# A fitted model's guesses for materials that may not exist (not first-principles results)

| formula | functional | remark | Φ_Bn [eV] |
|---|---|---|---|
| interface between FeGe and 6H-SiC (0001) | ML-r2SCAN with HSE06 band edges | this method failed a lab check | 0.88 |
| interface between NiP3 and AlN (0001) | ML-r2SCAN with HSE06 band edges | this method failed a lab check | 2.14 |
| interface between La3S4 and GaN (10-10) | ML-r2SCAN with HSE06 band edges | this method failed a lab check | 0.64 |
| interface between VAu2 and AlP (001) | ML-r2SCAN with HSE06 band edges | this method failed a lab check | 0.82 |
| interface between Ni3Sn4 and AlGaN2 (0001) | ML-r2SCAN with HSE06 band edges | this method failed a lab check | 1.71 |
| interface between ZrGa2 and AlGaAs2 (110) | ML-r2SCAN with HSE06 band edges | this method failed a lab check | 0.76 |
| interface between CrP2 and N-terminated diamond (100) | ML-r2SCAN with HSE06 band edges | this method failed a lab check | 3.15 |
| interface between YB12 and ZnO (0001) | ML-r2SCAN with HSE06 band edges | this method failed a lab check | -0.73 |
| interface between Re2P and Ga2AsP (001) | ML-r2SCAN with HSE06 band edges | this method failed a lab check | 1.07 |
| interface between YRh and ZnSe (001) | ML-r2SCAN with HSE06 band edges | this method failed a lab check | 0.55 |
| interface between Nb3Rh and ZnO (10-10) | ML-r2SCAN with HSE06 band edges | this method failed a lab check | -0.15 |
| interface between V3Rh and Si (100) | ML-r2SCAN with HSE06 band edges | this method failed a lab check | 0.54 |